Machine-learning estimates for possibly hypothetical materials:

We ran ML-HSE06 on hydrogen in an interstitial position in gallium vanadate (GaVO4) (Cmcm, no. 63) (remark: further charges may be stable) and found that its trap level Et − Ev (+1/0) is 2.88 eV.
When Cu2O2(111) surface (Cmce, no. 64) is calculated with ML-r²SCAN, the E_vac − E_VBM is 5.42 eV.
When non-crystalline Si0.72Mg0.28O1.19N0.35 is calculated with ML-r2SCAN+rVV10 (remark: a learned potential made the glass), the density ρ is 2.70 g/cc.
We ran ML-r2SCAN+rVV10 on HgGa4As4Te(101) surface (P1, no. 1) and found that its γ_surf is 0.67 J/m².
When Sc2CuAlSe5 (Cmc21, no. 36) is calculated with ML-r²SCAN, the mh* is 0.79 m_e.
When Co2P4IrRu4 (P-3m1) is calculated with ML-r²SCAN, the plasma energy ħω_p is 4.23 eV.
We ran ML-r²SCAN on ScNbC2(10-14) surface (R-3m, no. 166) and found that its WF is 4.23 eV.
When TaNi3 on top of diamond (110) is calculated with ML-r2SCAN with HSE06 band edges (remark: this method failed a lab check), the n-type Schottky barrier height is 4.42 eV.
We ran ML-r2SCAN with HSE06 band edges on N on O's site in BaMoO4 (I41/a) (remark: further charges may be stable) and found that its trap level Et − Ev (0/−1) is 2.55 eV.
When PdGa on top of SiGe (110) is calculated with ML-r²SCAN, the interface energy is 0.84 J/m².
We ran ML-r2SCAN and r2SCAN+rVV10 on CsZnScSe3 (C2/c, no. 15) and found that its low-frequency dielectric constant is 12.7.
When BeGaAsPo (R3m, no. 160) (temperature: 300) is calculated with ML-r2SCAN+rVV10, the lattice contribution to the thermal conductivity at room temperature (directional average, single isotope per element, r2SCAN + BTE) is 35 W/m-K.